Estimated by a model fitted to DFT

With ML-HSE06, we obtain for La on Hf's site next to Lu on Hf's site in HfO2 (Pca21) (remark: shallow levels aren't counted) a charge transition level (0/-2) below the conduction band minimum of 4.99 eV. Calculations on the F_C-Co_i complex in 4H-SiC with estimated HSE06 yield an equilibrium binding energy at the conduction band's bottom of 2.32 eV.